Calculated results with some random noise added

compound & space group & case & functional & remark & result \\
\hline
4H-SiC & P63mc & vacant C site with interstitial H as its nearest neighbour & approximate HSE06 & - & binding energy when E_F lies at the valence band's top 0.39 eV \\
wurtzite GaN & - & C_Ga-Si_Ga pair & approximate HSE06 & - & binding energy evaluated at the conduction band's bottom 0.34 eV \\
θ-Al2O3 & - & vacant Al site beside F on the O site & approximate HSE06 & v_Al(+2) can rearrange into a lower defect; the host may rearrange around v_Al(+2) & complex binding energy with E_F at the valence band's top -0.41 eV \\
wurtzite AlN & - & Ga on the Al sublattice immediately neighbouring an empty N lattice site & approximate HSE06 & - & binding energy associated with Ga_Al(0) + v_N(-1) → Ga_Al–v_N(-1) 0.82 eV \\
wurtzite ZnO & - & nearest-neighbour pair of interstitial Zn and one Mg atom in place of a host Zn atom & approximate HSE06 & Mg_Zn–Zn_i(+2) has rearranged away from the named sites & binding energy with the Fermi level at the conduction band's bottom 0.26 eV \\
zinc-blende InP & - & one C atom in place of a host P atom immediately neighbouring the Sn-on-In substitution & approximate HSE06 & - & binding energy (positive if they attract) (Fermi level at the conduction band's bottom) 0.24 eV \\
hexagonal La2O3 & - & O monovacancy and substitutional Si on the La site side by side & approximate HSE06 & - & neutral binding energy 0.73 eV \\
monoclinic HfO2 & - & Nb on Hf's site next to Sr on Hf's site & approximate HSE06 & - & energy released by the reaction Nb_Hf(+1) + Sr_Hf(-2) → Nb_Hf–Sr_Hf(-1) 0.73 eV \\